Estimates for ideal, clean interfaces

Task: estimate the estimated r2SCAN+rVV10 result for cubic Pd (111) grown on tetragonal KInTe2 (110) (remark: this method failed a lab check: work of separation).
Answer: work of separation 1.8 J/m²

Q: What does estimated r2SCAN+rVV10 give for the rutile-type GeO2 (101)–In (101) interface (remark: this method failed a lab check: a work of adhesion's change between two substrates)?
A: The work of separation is 1.3 J/m².

Task: estimate the estimated r2SCAN+rVV10 result for orthorhombic FeAl6 (001) grown on hexagonal Zr5Al3C (10-10).
Answer: work of separation 3.1 J/m²

Task: estimate the estimated r2SCAN+rVV10 result for cubic Na (110) grown on cubic MgAu (111).
Answer: work of separation 1.4 J/m²

Q: What does estimated r2SCAN+rVV10 give for rhombohedral PtTe (0001) grown on hexagonal BaAg5 (0001)?
A: The work of separation is 1.1 J/m².

Q: What does estimated r2SCAN+rVV10 give for cubic CaO (100) grown on cubic Na2S (111)?
A: The work of separation is 0.4 J/m².

Q: What does estimated r2SCAN+rVV10 give for the Si-terminated Mo5Si3 (110)–Mg (0001) interface (remark: this method has passed no lab check, and failed one on pairs that react)?
A: The work of separation is 1.8 J/m².

Q: What does estimated r2SCAN+rVV10 give for cubic Cu3NbS4 (100) grown on trigonal SrSb2O6 (10-12)?
A: The work of separation is 0.9 J/m².

Q: What does estimated r2SCAN+rVV10 give for the VSi2 (0001)–Au (001) interface (remark: this method has passed no lab check, and failed one on pairs that react)?
A: The work of separation is 2.6 J/m².

Task: estimate the estimated r2SCAN+rVV10 result for monoclinic Ga2O3 (100) grown on tetragonal ZnAl2Te4 (100).
Answer: work of separation 0.2 J/m²

Q: What does estimated r2SCAN+rVV10 give for monoclinic ZrO2 (11-1) grown on cubic CaO (100)?
A: The work of separation is 1 J/m².

Q: What does estimated r2SCAN+rVV10 give for orthorhombic CoGe2 (110) grown on cubic Li2S (110) (remark: this method failed a lab check: work of separation)?
A: The work of separation is 0.9 J/m².